Values estimated by a neural network for materials that may not exist (not calculations)

Formula & Symmetry & Theory & Estimated band gap [eV] \\
\hline
orthorhombic (NO2)8Li(PF6)7F6 & Cmmm & ML-DD-r2SCANH with spin-orbit coupling & 8.76 \\